YPd3 on O-terminated diamond(111) | ML-DFT (r2SCAN) | interface energy -3.41 J/m²
WC (10-10) on a Ge (100) substrate, coincidence cell 4 | ML-r2SCAN+rVV10 (remark: this method failed a lab check) | work of separation 2.38 J/m²
SSn3Se4 (space group Pm-3m), (110) facet | ML-RPBE | adsorption energy of NH2 by RPBE 0.51 eV
1L-HfSe2/Td-WTe2 | ML-r2SCAN+rVV10 | unrelaxed work of separation 0.25 J/m²
Hf3Sc2B4Mo12C14 (space group P3m1) | ML-DFT (r2SCAN) | bulk modulus 296 GPa
Sc6CrIn2 (space group P-62m) | ML-DFT (r2SCAN) | bulk modulus 65 GPa
Sr4Au9Ga13 (space group C2/c) | ML-DFT (r2SCAN) | bulk modulus 80 GPa
Hf16Th3Co2N20 (space group I4/mmm), (103) facet | ML-DFT (r2SCAN) | work function 3.02 eV
KNbO3/SrHfO3 on PbSnO3(001) | an ML model of a dielectric-dependent hybrid with spin–orbit coupling (remark: this method failed a lab check) | electron barrier from the first layer into the second 3.01 eV
a-Ga0.63Ge0.05Se0.32 | ML-r2SCAN+D3 (remark: a learned potential made the glass) | formation energy -0.39 eV/atom
MgCo2O4 (space group Fd-3m), (310) surface, from the bulk band edges | ML-r2SCAN+U | ionization energy 6.01 eV
crystalline Au3Cu on amorphous ZrO2 with 2 O/nm² between them | ML-DFT (r2SCAN) (remark: a learned potential made the glass) | unrelaxed work of separation 1.74 J/m²
β-Al0.25In0.25Ga1.5O3/β-Ga0.75Al1.25O3 interface on β-Al1.25In0.25Ga0.5O3(001) | an ML model of a dielectric-dependent hybrid with spin–orbit coupling (remark: this method failed a lab check) | hole barrier from the first layer into the second 0.24 eV
amorphous 64.9HfO₂-29.1Al₂O₃-6.1Y₂O₃ (mol%) | ML-r2SCAN+rVV10 (remark: a learned potential made the glass) | Young's modulus 149 GPa
Fr12K8Ag5F25 (space group P-1) | ML-DFT (r2SCAN) | electron effective mass 0.57 electron masses
Y2MgSb4 (space group P-4m2) | ML-r2SCAN+rVV10 | shear modulus 31.9 GPa
Zr5BMoN4 (space group Amm2) | ML-DFT (r2SCAN) | phonon-limited resistivity at 300 K 40.9 μΩ cm
CrRe2N3 (space group P4/mmm) | ML-DFT (r2SCAN) | shear modulus 221 GPa
BiIr2In9 (space group P6/mmm) | ML-PBEsol with spin–orbit coupling | phonon-limited resistivity at 300 K 48 μΩ cm
Cr3MnPt4 (space group I4/mmm) | ML-DFT (r2SCAN) | formation energy -0.51 eV per atom
CeC3O8 (space group P-1), one cerium and one carbon atom with their lattice sites swapped, charge: 0 | ML-DFT (r2SCAN) | energy to exchange two nearby atoms 3.85 eV
CaEu2AsBr3 (space group P4/mmm) | ML-r2SCAN+rVV10 | plasma frequency 0.32 eV
Zn0.9375Cd0.0625S0.6875Te0.3125/AlAs0.3125P0.6875 on GaAs(110) | ML-HSE06 with spin–orbit coupling (remark: this method failed a lab check) | hole barrier from the first layer into the second 0.05 eV
Cu5(AsO4)3Cl (space group P-4c2) | ML-hybrid DFT (HSE06) | electronic permittivity 3.60
Ag2ZnSiSe4 (space group I-42m) | ML-DFT (r2SCAN) (remark: without LO-TO splitting) | highest zone-center phonon 409 cm⁻¹
RbAlPH (space group P63mc) | ML-DFT (r2SCAN) | hole mass 1.30 m_e
Ca3Mg13Al2Te19 (space group I-4), carriers: both | ML-HSE06 with spin-orbit coupling where it matters, averaged at 300 K | mean hole mass in HSE06 2.37 mₑ
Mo2Ti3B2 (space group Cmmm), (310) facet | ML-DFT (r2SCAN) | work function 4.28 eV
1L-PtSe2/NiAl (110) | ML-r2SCAN+rVV10 | unrelaxed work of separation 1.09 J/m²
NaCdBi (space group Pnma), (010) facet | ML-r2SCAN+rVV10 | surface energy 0.48 J/m²
Zr3Ta2N4 (space group P63/mmc), (21-30) facet | ML-DFT (r2SCAN) | work function 3.35 eV
OsMo7Se16 (space group Cm), (010) facet | ML-DFT (r2SCAN) | surface energy 1.08 J/m²